Within ML-r²SCAN+rVV10, Lu0.66Y0.34Ox glass (remark: a learned potential made the glass) is found to have a formation energy of -3.73 eV/atom. Within ML-r²SCAN+rVV10, amorphous Si50Al26Hf24 oxide (remark: a learned potential made the glass) is found to have a formation energy of -3.18 eV/atom.